ML estimates for known or invented materials (not calculations).

indium telluride In$_{2}$Te$_{3}$ in P2$_{1}$/c, $\mathrm{In_{Te}}$ center | ML-HSE06 hybrid DFT (remark: further charges may be stable) | transition level above valence band (0/-1) 1.05 eV
cubic GeTe(100) with an orthorhombic SrCaGe(001) overlayer | ML-r²SCAN+rVV10 (remark: this method failed a lab check) | work of separation 1.13 J/m²
intermetallic YSnNi$_{4}$ in P4/mmm | ML-r2SCAN meta-GGA | plasma frequency 3.72 eV
GeMg$_{2}$O$_{4}$ in Fd$\bar{3}$m, Ge/Mg site exchange, charge: 0 | ML-r²SCAN+U | energy to exchange two nearby atoms 2.29 eV
tantalum nitride Ta$_{5}$N$_{3}$ in Cmc2$_{1}$, (100) slab | an ML model of the study of adsorption in HSE06+D4 (starting from r²SCAN's structures) | adsorption energy of CO by HSE06+D4 -2.87 eV
brownmillerite Ba$_{2}$In$_{2}$O$_{5}$, $\mathrm{Pt_{Ba}}$ center | ML-r²SCAN with HSE06 band edges (remark: further charges may be stable) | transition level above valence band (+1/0) 0.68 eV
B$_{12}$Np$_{2}$O$_{31}$P$_{3}$ in P$\bar{1}$ | ML-r²SCAN0 | static dielectric constant 5.25
1L-Bi$_{2}$Se$_{3}$/PdTe$_{2}$ | ML-r²SCAN+rVV10 | unrelaxed work of separation 0.30 J/m²
cobalt iridium antimonide Co$_{2}$IrSb in I$\bar{4}$m2 | ML-r2SCAN meta-GGA | plasma frequency 4.41 eV
lanthanum rhodium germanide LaRh$_{2}$Ge$_{2}$ in I4/mmm | ML-DFT (PBEsol) | estimated band gap 0.00 eV
CuGeInS$_{5}$Zn$_{2}$ in P$\bar{1}$ | ML-r²SCAN+rVV10 | mean lattice thermal conductivity with one isotope of each element at 300 K by the Boltzmann equation in r2SCAN 4.6 W/(m K)
As$_{2}$MgSi in I$\bar{4}$2d, temp. 300 K | ML-r2SCAN meta-GGA | isotopically pure lattice thermal conductivity 20.8 W/(m K)
amorphous silicon aluminum oxynitride (Al/(Si+Al) = 0.43, N/(N+O) = 0.29) | ML-r2SCAN meta-GGA (remark: a learned potential made the glass) | formation energy -2.38 eV/atom
calcium zirconium oxide CaZrO$_{3}$ in Pnma | ML-HSE06 hybrid DFT | electronic permittivity 4.02
intermetallic HfIr$_{4}$Zn$_{2}$Ga in P4/mmm | ML-r2SCAN meta-GGA | formation energy -0.64 eV/atom
SnSe(100) (Pnma) contacted by hexagonal Ta$_{3}$AlC$_{2}$(0001) | ML-r²SCAN+rVV10 with HSE06 band edges (remark: this method failed a lab check) | electron barrier 0.02 eV
junction between GaPSb (81.25% Sb) and AlGaP (31.25% Al) grown on GaAs(001) | ML-HSE06 + spin-orbit coupling (remark: this method failed a lab check) | electron barrier from the first layer into the second -0.20 eV
H$_{2}$NaSb in C2/c | ML-r2SCAN meta-GGA | estimated band gap 1.40 eV
Ag$_{2}$Ba$_{2}$CaCuF$_{14}$ in C2/c | ML-HSE06 hybrid DFT | electronic permittivity 3.04
Ga$_{2}$Lu$_{4}$O$_{11}$Si in Cc | ML-PBE0 | static dielectric constant 12.5
Ba$_{4}$O$_{16}$Ru$_{3}$Ti$_{3}$Zn in C2/m | ML-r2SCAN meta-GGA | bulk modulus 167 GPa
FSTb in P4/nmm, temp. 300 K | ML-r2SCAN meta-GGA | isotopically pure lattice thermal conductivity 5.4 W/(m K)
NiRhGa in Pnma | ML-r2SCAN meta-GGA | estimated band gap 0.00 eV
intermetallic La$_{2}$CuMo$_{3}$ in Fmmm | ML-r2SCAN meta-GGA | plasma frequency 3.75 eV